At the ML-r2SCAN level, the (001) facet of sodium trisilicate (P21/c) shows an ionization potential (IP) of 5.99 eV.

At the ML-r²SCAN+rVV10 with HSE06 band edges level, a film of RuAl (110) on LiCl (110) shows an electron barrier height of 3.60 eV.

According to ML-r²SCAN, quasi-harmonic to first order, anti-Th3P4-type La4Bi3 has a direction-averaged linear expansion coefficient α_L(300 K) computed with the r2SCAN functional of 12.7 ppm/K.

According to ML-r²SCAN+rVV10, C14H11N2NdO11 (P-1) has a conduction-band effective mass of 6.9 m₀.

According to ML-HSE06, interstitial N in Ca2ZnN2 (I4/mmm) (remark: further charges may be stable) has a charge-state transition level (−/0) referenced to the VBM of 1.06 eV.

At the ML-r²SCAN+rVV10 level, a film of Ir (111) on Ti-terminated Ti2SnC (0001) (remark: this method failed a lab check) shows an interfacial work of separation of 6.28 J/m².

According to ML-r²SCAN with HSE06's shift, amorphous Ge3Te2 (remark: a learned potential made the glass; this method failed a lab check) has an estimated optical band gap (Tauc) of 0.33 eV.

According to ML-r2SCAN, the a-HfO2–MnCr interface (remark: a learned potential made the glass) has a work of adhesion W_ad for rigid separation of 3.04 J/m².